Estimates from a network trained on simulations for real and hypothetical materials.

Zr$_{6}$MoAu(312) slab [P4/m] by ML-DFT-r2SCAN -> work function φ 3.50 eV
Ru [P6$_{3}$/mmc], isolated As solute atom by ML-DFT-r2SCAN -> E$_{sol}$ relative to the pure solute element 0.75 eV